ML-r2SCAN+rVV10 with HSE06 band edges gives the tetragonal CuBSe2(110)/rhombohedral BiFeO3(11-20) heterojunction a CBM of CuBSe2 relative to BiFeO3 of 1.10 eV.
ML-r2SCAN+rVV10 with HSE06 band edges predicts that the cubic PbTiO3(100)/triclinic CaGe2O5(10-1) heterojunction has a CBM of PbTiO3 relative to CaGe2O5 of -0.71 eV.
ML-r2SCAN+rVV10 with HSE06 band edges predicts that the rhombohedral NaInSe2(10-14)/rhombohedral KErS2(10-14) heterojunction (remark: 4f levels left out) has a CBM of NaInSe2 relative to KErS2 of -1.31 eV.
ML-r2SCAN+rVV10 with HSE06 band edges predicts that the cubic LuN(100)/GaSe(0001) (P63/mmc) heterojunction has a CBM of LuN relative to GaSe of 0.55 eV.
ML-r2SCAN+rVV10 with HSE06 band edges predicts that the tetragonal InGaSb2(100) [zincblende (110)]/cubic MgSe(100) heterojunction has a CBM of InGaSb2 relative to MgSe of -1.11 eV.
ML-r2SCAN+rVV10 with HSE06 band edges predicts that the cubic ScN(100)/orthorhombic LaCrO3(110) heterojunction has a CBM of ScN relative to LaCrO3 of -1.64 eV.
ML-r2SCAN+rVV10 with HSE06 band edges predicts that the trigonal ZrS2(0001)/rhombohedral RbLaSe2(10-14) heterojunction has a CBM of ZrS2 relative to RbLaSe2 of -2.34 eV.
ML-r2SCAN+rVV10 with HSE06 band edges gives the cubic ZnS(110)/hexagonal GaN(11-20) heterojunction a CBM of ZnS relative to GaN of 0.41 eV.